Formula; Symmetry; Case; Functional; Remark; Result
Ca6GeRuO7; P312; antisite germanium on the ruthenium sublattice; ML-DFT-HSE06; further charges may be stable; E_CBM - E(+1/0) 1.54 eV
Ca2MnZrO6; Fm-3m; -; ML-r²SCAN+U shifted to the HSE06 gap; -; predicted onset energy in excess of the band gap E_g 0.490 eV
SrP3; Aea2; -; ML-r²SCAN+rVV10 and r²SCAN; -; maximum polar-mode LO frequency ω_LO 467 cm⁻¹
MgNiIrGa; F-43m; -; ML-DFT-r2SCAN; -; 650 nm reflectance 59.2 %
Ca3TeO6; P2_1/c; absolute temperature 300 K; ML-DFT-r2SCAN; -; volumetric specific heat at constant volume 2.48 MJ/(m³ K)
ZnVF6; Fm-3m; -; ML-r²SCAN+U; -; lowest energy among non-FM spin configurations, referenced to FM -1 meV per magnetic atom
CaSbPdPt; R3m; -; ML-DFT-r2SCAN; -; interband imaginary permittivity ε″ at 1 eV 18.7
BiMgSe2; R-3m; -; ML-r²SCAN+rVV10; -; cohesive energy 3.20 eV per atom
Rh2Te; P-3m1; -; ML-r²SCAN+rVV10; -; 633 nm reflectance 58.6 %
NaTlF4; P4/mmm; -; ML-DFT-HSE06; -; predicted band gap with SOC 4.18 eV
beta-YF3-type LuF3; -; -; ML-DFT-r2SCAN; -; energy offset between the first and second valence bands 0.000 eV
Sr3NbAl27Fe8Ge4; R3m; -; ML-DFT-r2SCAN; -; lowest Drude plasma frequency 1.25 eV